Estimates from a network trained on simulations (not simulated directly)

ML-DFT (r2SCAN) run on monoclinic AlAg3Ir7Pt35 in No. 7, neutral Pt vacancy (V_Pt), Pt-rich growth conditions finished: unrelaxed formation energy = 0.91 eV
ML-DFT (r2SCAN) run on monoclinic Fe2WO6 in No. 13, neutral Fe vacancy (V_Fe), Fe-rich growth conditions finished: unrelaxed formation energy = 8.3 eV